Estimates for ideal, clean interfaces

Crystal, Method, Remark, Interfacial work of separation [J m⁻²]
zirconium dodecaboride (100) [Fm-3m]/SrTiN₂(001) [P4/nmm] interface, ML-estimated r2SCAN+rVV10, this method failed a lab check: work of separation, 2.54
Pnma PtSi(100) on P4/nmm ZrSiS(001), ML-estimated r2SCAN+rVV10, -, 0.84
tantalum tetratelluride (100) [P4/mcc]/cadmium chloride (0001) [R-3m] interface, ML-estimated r2SCAN+rVV10, this method failed a lab check: work of separation, 0.19
copper germanide (001) [Pmmn]/scandium antimonide (100) [Fm-3m] interface, ML-estimated r2SCAN+rVV10, -, 1.6